| Formula | Symmetry | System | Theory | Remark | Result |
|---|---|---|---|---|---|
| Ni3BN3 | #123 | - | ML-GW (G0W0 from r2SCAN) | - | predicted energy band gap 0.6 eV |
| Pr2WO6 | #19 | - | ML-r2SCAN meta-GGA | - | ε_s 20 |
| AgNbO3/BiAlO3 heterostructure on NdGaO3(001) | - | - | an ML model of a dielectric-dependent hybrid + spin-orbit coupling | this method failed a lab check | band offset VBM(AgNbO3) − VBM(BiAlO3) 0.4 eV |
| Fm-3m TiN(100) on Ia-3 Ho2O3(110) | - | - | ML-r2SCAN+rVV10 with HSE06 band edges | this method failed a lab check; 4f levels left out | n-type barrier height 1.4 eV |
| MgSN2 | R-3m | - | ML-r2SCAN meta-GGA | - | average linear thermal expansion coefficient at room temperature 13 ppm/°C |
| MgBe2SiPN5 | #36 | temperature: 300 | ML-r2SCAN+rVV10 | - | directionally averaged lattice thermal conductivity κ_l at room temperature for a monoisotopic composition (Peierls–Boltzmann equation, r2SCAN) 51 W/mK |
| crystalline NbYC2 on a HfO2 substrate, interfacial oxygen 2 nm⁻² | - | - | ML-r2SCAN meta-GGA | a learned potential made the glass | work per unit area to separate the interface without relaxation 3.5 J/m^2 |
| a-Zn-In-Ga-Mg-O (cation ratio Zn:In:Ga:Mg = 63:19:14:4) | - | - | ML-r2SCAN+rVV10 | a learned potential made the glass | formation energy per atom -1.7 eV per atom |
| BiMoO4 | #13 | (0 1 0) face, from the bulk band edges | ML-HSE06 hybrid DFT | - | valence band maximum below the vacuum level 5.3 eV |
| RbKU2O6 | #225 | - | ML-r2SCAN meta-GGA | - | bulk modulus 146 GPa |
| a-La-Zr-Hf-O (cation ratio La:Zr:Hf = 55:33:12) | - | - | ML-r2SCAN meta-GGA | a learned potential made the glass | low-frequency dielectric constant 25 |
| Rb3Pt | #225 | - | ML-r2SCAN meta-GGA | - | bulk modulus 12 GPa |